* Ba2Cd(BO3)2 (space group C2/m): ML-r2SCAN meta-GGA m_e* 0.51 m0
* Li2Si2O5 (space group Ccc2): ML-r2SCAN+U m_e* 0.55 m0
* Cs2CaCeS4 (space group P2/m): ML-r2SCAN+rVV10 m_e* 27.6 m0
* K2In2B2V4O16(OH)2 (space group P-1): ML-r2SCAN meta-GGA m_e* 11.1 m0
* Na3Gd(BO3)2 (space group P21/c): ML-r2SCAN meta-GGA m_e* 0.59 m0
* C13H17N3Se (space group Cc): ML-r2SCAN+rVV10 m_e* 5.9 m0
* Ag3MoF7 (space group Cm): ML-r2SCAN meta-GGA m_e* 0.82 m0
* NaSrB9O15 (space group R3c): ML-r2SCAN meta-GGA m_e* 0.64 m0